Surrogate-model predictions

Calculations on monoclinic CaGa4O7 (100) on top of orthorhombic GeSe (100) with surrogate r2SCAN+rVV10 yield a work of separation of 0.8 J/m².
With surrogate r2SCAN+rVV10, we obtain for hexagonal Cr2AlC (0001) on top of cubic Si (111) (remark: this method failed a lab check: work of separation) a work of separation of 3.9 J/m².
With surrogate r2SCAN+rVV10, we obtain for rhombohedral Bi (0001) on top of rhombohedral Ba2BiSbO6 (0001) (remark: this method failed a lab check: work of separation) a work of separation of 0.4 J/m².
With surrogate r2SCAN+rVV10, we obtain for Cmcm NbB(001) on P63/mcm Hf5Ge3(10-10) a work of separation of 4.9 J/m².
With surrogate r2SCAN+rVV10, we obtain for rock-salt KH (100) on top of tetragonal CaHCl (001) a work of separation of 0.2 J/m².
Calculations on a V (110) coating on B-terminated aluminium diboride-structured MgB2 (0001) with surrogate r2SCAN+rVV10 (remark: this method has passed no lab check, and failed one on pairs that react) yield a work of separation of 7 J/m².
Calculations on orthorhombic TiSi (210) on top of hexagonal Tc (0001) with surrogate r2SCAN+rVV10 yield a work of separation of 4.2 J/m².
With surrogate r2SCAN+rVV10, we obtain for hexagonal C (0001) on top of cubic YbHg (110) a work of separation of 1 J/m².